{"formula": "Mg3Al4O9", "sg": "C2/c", "xc": "ML-r²SCAN", "mean electron effective mass [electron masses]": 0.41}
{"formula": "Ge4TeO6", "sg": "P1", "xc": "ML-r2SCAN+rVV10", "mean electron effective mass [electron masses]": 1.11}